# Surrogate-model predictions for known or invented materials (not simulated directly)

According to ML-r2SCAN+rVV10, Pt(001) on TiO2(100) (rutile structure) (remark: this method failed a lab check) has a work of interfacial separation per unit area of 0.82 J/m2. At the ML-r²SCAN level, the (130) surface of Ca4N2Se (Cmcm) (from the bulk band edges) shows an IP of 3.24 eV. According to ML-r2SCAN with hybrid band edges, amorphous Si0.7Al0.3O1.85 on Si3Ge (remark: a learned potential made the glass; this method failed a lab check) has a conduction band offset (Si0.7Al0.3O1.85 relative to Si3Ge) of 3.07 eV. According to ML-r2SCAN on a learned potential's paths, oxygen vacancy diffusion in HfSnO4 (I41md) (ion charge: -2, path: the easiest) has a diffusion barrier of 1.23 eV. According to ML-DD-RSH-CAM, Co on Li's site in LiSrPO4 (P31c) (remark: further charges may be stable) has an ε(-/0) − Ev of 8.62 eV. According to ML-RPBE, ZrPd6Au5(131) (Cmmm) has a work function φ of 4.72 eV. According to ML-r2SCAN+rVV10 with HSE06 band edges, S vacancy in Ag2CdSiSSe3 (P-1) (remark: further charges may be stable) has an ε(-/0) − Ev of 1.49 eV. According to ML-r²SCAN, ordered GdHf0.5Ti0.5Pd (P1) has an ωp of 2.08 eV. At the ML-r²SCAN level, the (0001) face of Y2Se2(CN2) (P-3m1) shows a specific surface energy of 0.31 J/m2. According to ML-r2SCAN with hybrid band edges, amorphous In0.6Hf0.4O1.7 on InP (remark: a learned potential made the glass; this method failed a lab check) has a conduction band offset (In0.6Hf0.4O1.7 relative to InP) of 0.42 eV. According to ML-HSE, TiSe2O6 (Aea2) has a static dielectric constant ε0 of 20.5. According to ML-HSE, Tl12SiO4(TeO3)4 (I-43m) has an E_form of -0.92 eV per atom. At the ML-HSE06 + SOC level, Al0.6875Ga0.3125As/Si on GaAs(110) (remark: this method failed a lab check) shows a conduction band offset ΔEc (positive if lower in Al0.6875Ga0.3125As) of -0.59 eV. At the ML-r²SCAN level, Y3RhAl (Cmcm) shows a predicted band-gap energy of 0.00 eV. At the ML-r2SCAN+rVV10 level, non-crystalline Si0.24Te0.06Se0.19S0.51 (remark: a learned potential made the glass) shows a dens. of 2.61 g/cm³. According to ML-r2SCAN+rVV10 with HSE06 band edges, Pm-3m TbMg(100) on C2/m ZnV2O6(10-1) (remark: this method failed a lab check; 4f levels left out) has a barrier height ΦBn of 0.44 eV.